{"formula": "P4mm PbTiO3(100) on P63mc ZnO(10-10)", "xc": "ML-r2SCAN+rVV10 with HSE06 band edges", "valence offset (film less substrate) [eV]": 0.5}
{"formula": "interface between crystalline Zr and a-HfSiO4", "xc": "ML-r2SCAN meta-GGA", "remark": "a learned potential made the glass", "unrelaxed work of separation [J/m²]": 3.1}
{"formula": "monolayer BiOBr on Ti2CCl2", "xc": "ML-r2SCAN+rVV10 with HSE06 band edges", "remark": "this method failed a lab check", "electron barrier [eV]": -0.1}
{"formula": "Ca2In contact to β-Ga2O3 (100)", "xc": "ML-r2SCAN with HSE06 band edges", "remark": "this method failed a lab check", "electron barrier [eV]": 0.1}
{"formula": "amorphous Co59Ni16B25 alloy (at.%)", "xc": "ML-r2SCAN meta-GGA", "remark": "a learned potential made the glass", "density [g/cm³]": 8.2}
{"formula": "a-Mg0.64Si0.36O0.86N0.33", "xc": "an ML model of a learned potential", "density [g/cm³]": 2.8}
{"formula": "a-(La2O3)0.367(Ga2O3)0.3(BaO)0.333", "xc": "ML-r2SCAN+rVV10", "remark": "a learned potential made the glass", "formation energy [eV/atom]": -3.0}
{"formula": "orthorhombic C9H16N2O7S", "sg": "No. 58", "case": "V(H)^{0} defect, H-rich", "xc": "ML-r2SCAN meta-GGA", "formation energy [eV]": 1.8}
{"formula": "MgSSe (Se fraction 0.0625)/Si interface on a (001) Ge substrate", "xc": "ML-HSE06+SOC", "remark": "this method failed a lab check", "hole barrier from the first layer into the second [eV]": -2.1}
{"formula": "monoclinic NpMgCa2N4", "sg": "No. 6", "xc": "ML-r2SCAN meta-GGA", "hole mass [m_e]": 8}
{"formula": "rhombohedral CeNiSm2O6", "sg": "No. 148", "xc": "ML-HSE06 hybrid DFT", "remark": "4f levels left out", "predicted band gap [eV]": 3.4}
{"formula": "orthorhombic Zr5Zn6OS15", "sg": "No. 20", "xc": "ML-r2SCAN meta-GGA", "hole mass [m_e]": 1.3}
{"formula": "amorphous Hf10As5Se85", "xc": "ML-r2SCAN+rVV10", "remark": "a learned potential made the glass", "Young's modulus [GPa]": 16}
{"formula": "ZrPt3 contact to AlN (10-10)", "xc": "ML-r2SCAN meta-GGA", "interface energy [J/m²]": 2.1}
{"formula": "CTAS (TaAl3Ca3Si2O14)", "case": "Ti(Al) defect", "xc": "ML-r2SCAN with HSE06 band edges", "remark": "further charges may be stable", "transition level above valence band (+1/0) [eV]": 4.6}
{"formula": "orthorhombic Zr2ScN3", "sg": "No. 71", "xc": "ML-DFT (PBEsol)", "formation energy [eV/atom]": -2.0}
{"formula": "Hf-terminated SrHfO3 (010) (orthorhombic perovskite type) with a Ca (111) overlayer", "xc": "ML-r2SCAN+rVV10 with HSE06 band edges", "electron barrier [eV]": 0.8}
{"formula": "orthorhombic NH4VO3", "sg": "No. 57", "xc": "ML-r2SCAN+rVV10", "predicted band gap [eV]": 3.4}
{"formula": "AlAs0.1875Sb0.8125/GaAs0.8125P0.1875 on InAs(001)", "xc": "ML-HSE06+SOC", "remark": "this method failed a lab check", "electron barrier from the first layer into the second [eV]": -1.0}
{"formula": "cubic Ga12IrSr4", "sg": "No. 229", "xc": "ML-r2SCAN meta-GGA", "formation energy [eV/atom]": -0.4}
{"formula": "orthorhombic SbO7Br2", "sg": "No. 62", "xc": "ML-r2SCAN+rVV10", "formation energy [eV/atom]": -0.3}
{"formula": "film of tetragonal MgF2 (101) on cubic ZnGa2O4 (111)", "xc": "ML-r2SCAN+rVV10 with HSE06 band edges", "valence offset (film less substrate) [eV]": -3.6}
{"formula": "I41/a CaMoO4(001) on Fm-3m Rb2S(111)", "xc": "ML-r2SCAN+rVV10 with HSE06 band edges", "valence offset (film less substrate) [eV]": -3.8}
{"formula": "tetragonal Ir6RhFe", "sg": "No. 123", "xc": "ML-r2SCAN meta-GGA", "plasma frequency [eV]": 5.1}
{"formula": "C7H12O2", "sg": "P21", "xc": "ML-r2SCAN+rVV10", "bulk modulus [GPa]": 12}
{"formula": "orthorhombic KRbS2", "sg": "No. 55", "xc": "ML-r2SCAN+rVV10", "bulk modulus [GPa]": 23}
{"formula": "Zr2Ti3Ga4", "sg": "P21/c", "xc": "ML-r2SCAN meta-GGA", "phonon-limited resistivity at 300 K [μΩ cm]": 101}
{"formula": "β-(In0.125Ga0.875)2O3/β-Al1.25In0.25Ga0.5O3 interface on a (010) β-Al1.25Ga0.75O3 substrate", "xc": "an ML model of a dielectric-dependent hybrid+SOC", "remark": "this method failed a lab check", "hole barrier from the first layer into the second [eV]": 0.2}
{"formula": "SrZr0.5Ti0.5O3/SrHfO3 interface on a (001) La0.5Y0.5Al0.5Lu0.5O3 substrate", "xc": "an ML model of a dielectric-dependent hybrid+SOC", "remark": "this method failed a lab check", "electron barrier from the first layer into the second [eV]": 1.5}
{"formula": "L12 Ni3Si (110)/tetragonal BaSrTi2O6 (110) [perovskite (100)] junction", "xc": "ML-r2SCAN+rVV10", "remark": "this method failed a lab check", "work of separation [J/m²]": 2.4}
{"formula": "amorphous GaYO3 on InGaAs2", "xc": "ML-r2SCAN with hybrid band edges", "remark": "a learned potential made the glass; this method failed a lab check", "electron barrier [eV]": 1.9}
{"formula": "interface between MgPt and a-SiO2", "xc": "ML-r2SCAN meta-GGA", "remark": "a learned potential made the glass", "unrelaxed work of separation [J/m²]": 1.2}